Estimates from a network trained on simulations for known or invented materials.

When paracostibite cobalt antimony sulfide is calculated with ML-r2SCAN meta-GGA, the static dielectric constant ε0 is 26.8.
When Ag1 Be2 In1 Se4 (I-42m, No. 121) is calculated with ML-r2SCAN+rVV10 (remark: without LO-TO splitting), the ω_max(Γ) is 493 1/cm.
When K2 Mg3 Te4 (C222, No. 21) is calculated with ML-r2SCAN+rVV10, the effective mass of holes is 1.05 m_e.
We ran ML-HSE06 hybrid DFT on Br7 Cd1 I2 Rb3 Sn2 (P-31m, No. 162) and found that its predicted VBM–CBM gap is 2.08 eV.